## a-TaGeHfNbOx (Ta:Ge:Hf:Nb = 45:29:18:8)
ML-r2SCAN+rVV10 results
remark: a learned potential made the glass
mass density (ρ): 6.48 g/cm³

## hexagonal Mn in P63/mmc, copper dissolved at low concentration
ML-r²SCAN results
solution energy relative to the elemental solute: -0.01 eV

## huntite-type YCr3(BO3)4
ML-r2SCAN+U results
m_e*: 3.5 m_0

## rhombohedral Ta2Mo3 in R-3m
ML-r²SCAN results
formation energy from the elements: -0.15 eV atom⁻¹

## bilayer V2PdSe6
ML-r2SCAN+rVV10 results
remark: this method failed a lab check
energy per unit area required to separate the layers: 0.378 J m⁻²

## hexagonal BeO in P63mc, fluorine substitutional on oxygen (F_O), under the most favorable growth conditions for the defect
ML-r2SCAN with HSE06 band edges results
remark: further charges may be stable
midgap formation energy: 0.80 eV

## a-Zr-Hf-O-N (cation ratio Zr:Hf = 86:14, N/(N+O) = 0.08)
ML-r2SCAN with HSE06's shift results
remark: a learned potential made the glass; this method failed a lab check
estimated optical gap E_opt from Tauc extrapolation: 4.11 eV

## In5P3S3 in Pmm2, neutral S vacancy, S-rich
ML-r²SCAN results
formation enthalpy: 1.63 eV